These calculated values have been blurred a little, so none is exact.

As for the nitrogen-tin pair (N_{Ge}–Sn_{Ge}) in germanium-I, the E_b (neutral defects, > 0 is attractive) with approximate HSE06 hybrid DFT comes out at 0.41 eV.
With exchange and correlation described by approximate r2SCAN+rVV10 with HSE06 band edges, the CBO (film relative to the substrate) for Mg₃P₂(110) with a BaZrO₃(110) overlayer is -0.1 eV.
The predicted VBO (Si₀.₇₅Ge₀.₂₅ relative to Si) for the Si₀.₇₅Ge₀.₂₅-on-Si(001) heterojunction (remark: the alloy is an ordered stand-in), using approximate r2SCAN meta-GGA, is 0.16 eV.
For the aluminum-nitrogen pair (Al_{Ga}–N_{O}) in indium gallium zinc oxide (P2/m, ordered alloy), the E_b (neutral defects, > 0 is attractive) at the approximate HSE06 hybrid DFT level of theory is about -0.42 eV.
What does approximate r2SCAN meta-GGA give for the segregation energy at the most favorable site of the Ge impurity in W at T = 400 K? -1.66 eV.
The approximate HSE06 hybrid DFT result for the E_b (neutral defects, > 0 is attractive) of the yttrium-vacancy pair (Y_{Hf}–Vac_{O}) in o-hafnium dioxide (Pca2₁) is 3.8 eV.
We consider Ag in Ti at 750 K, for which the approximate r2SCAN meta-GGA segregation energy at the most favorable site is -0.33 eV.
Here the dopant energy in bulk Al₀.₅Ga₀.₅As relative to bulk GaAs for C in place of As at the interface of Al0.5Ga0.5As on GaAs(001) (1.56×10¹⁴ per cm²) is given by approximate HSE06 hybrid DFT as -0.09 eV.
Q: What is the approximate HSE06 hybrid DFT E_b (neutral defects, > 0 is attractive) for the boron-nickel pair (B_{Si}–Niᵢ) in diamond cubic elemental silicon? A: about 0.60 eV.
As for an oxygen–yttrium divacancy (Vac_{O}–Vac_{Y}) in bixbyite yttrium(III) oxide, the E_b (neutral defects, > 0 is attractive) with approximate HSE06 hybrid DFT comes out at about 6.1 eV.
For Ga_Si at the a-Ti₀.₃₃(Si,Ge)0.67/Si₀.₅Ge₀.₅ contact (sample 3, plane 1, site 2, neighbors: 1 Ti, 3 Ge, 1 Si), approximate r2SCAN (VASP, relaxed) gives the ΔSBH for electrons as about 0.3 eV.
In approximate HSE06 hybrid DFT, the dopant energy in bulk AlN relative to bulk GaN associated with cadmium substituted for aluminum or gallium at the interface between AlN and the GaN(0001) substrate (sheet concentration of 2.85×10¹⁴ atoms/cm²) is 0.02 eV.
If approximate HSE06 hybrid DFT is used for Mg on In's site next to Zr on In's site in bixbyite In2O3 (Ia-3), the resulting E_b (neutral defects, > 0 is attractive) is about 2.30 eV.
What does approximate HSE06+SOC give for the VBO (first layer relative to the second layer) of the Si₁₋ₓGeₓ (x = 0.28125)/Si₁₋ₓGeₓ (x = 0.09375) heterojunction, coherently strained to (001)-oriented Si? about 0.16 eV.
System: the MgI₂/WSi₂N₄ vdW heterojunction; functional: approximate r2SCAN+rVV10 with HSE06 band edges; CBO (top layer relative to the bottom layer): 0.3 eV.
The approximate PBE0 number for the ε(−2/−3) − E_v of the indium-zinc pair (In_{Sn}–Zn_{Sn}) in tetragonal rutile tin(IV) oxide is 1.98 eV.
For Sr₂Sn(100) with a Ge₂Sb₂Te₅(0001) overlayer, approximate r2SCAN+rVV10 with HSE06 band edges gives the VBO (film relative to the substrate) as about -0.48 eV.
